Ag2AlTe2S (Cmc21) by ML-r2SCAN -> F_vib including zero-point energy at 600 K -209 meV per atom
MnGaTaO5 (C2/c) by ML-r2SCAN -> F_vib including zero-point energy at 600 K -51 meV per atom
SrSiF6 (P42/mcm) by ML-r2SCAN -> F_vib including zero-point energy at 600 K -64 meV per atom
TiP2O6H2 (P-3) by ML-r2SCAN+rVV10 -> F_vib including zero-point energy at 600 K 44 meV per atom
Mn3Co4Cu2Sn3O12 (P-1) by ML-r2SCAN -> F_vib including zero-point energy at 600 K -78 meV per atom
GdYO3 (Pbcm) by ML-r2SCAN -> F_vib including zero-point energy at 600 K -77 meV per atom
Na2Sc3Ag3TeS14 (P2) by ML-r2SCAN -> F_vib including zero-point energy at 600 K -147 meV per atom
BaGaInS4 (P4/nbm) by ML-r2SCAN+rVV10 -> F_vib including zero-point energy at 600 K -151 meV per atom
K2W2O7 (C2/c) by ML-r2SCAN -> F_vib including zero-point energy at 600 K -79 meV per atom
Cr5Ge3 (C2/c) by ML-r2SCAN -> F_vib including zero-point energy at 600 K -145 meV per atom
LiMgGaF6 (P321) by ML-r2SCAN -> F_vib including zero-point energy at 600 K -53 meV per atom
CuZrS3 (P21/c) by ML-r2SCAN -> F_vib including zero-point energy at 600 K -128 meV per atom
Sr3HgTe4 (P-43m) by ML-r2SCAN+rVV10 -> F_vib including zero-point energy at 600 K -268 meV per atom
Sr6HfS8 (Fm-3m) by ML-r2SCAN -> F_vib including zero-point energy at 600 K -153 meV per atom
V6As6SeO (Cmme) by ML-r2SCAN -> F_vib including zero-point energy at 600 K -120 meV per atom
NdV3Ni4B4 (Immm) by ML-r2SCAN -> F_vib including zero-point energy at 600 K -56 meV per atom
LaPBC (P4/nmm) by ML-r2SCAN -> F_vib including zero-point energy at 600 K -46 meV per atom
CuSiO3 (P21/c) by ML-r2SCAN -> F_vib including zero-point energy at 600 K -6 meV per atom
Sr2Y2O5 (P21/c) by ML-r2SCAN -> F_vib including zero-point energy at 600 K -89 meV per atom
BiCu3S4 (I-42m) by ML-r2SCAN -> F_vib including zero-point energy at 600 K -163 meV per atom
CaH2 (Pnma) by ML-r2SCAN -> F_vib including zero-point energy at 600 K 48 meV per atom
KSr15MgAl7Nb8O46(O2) (Cm) by ML-r2SCAN -> F_vib including zero-point energy at 600 K -56 meV per atom
Ce3Cd2As19 (P21) by ML-r2SCAN -> F_vib including zero-point energy at 600 K -187 meV per atom
Nb3Ga2B (P4132) by ML-r2SCAN -> F_vib including zero-point energy at 600 K -100 meV per atom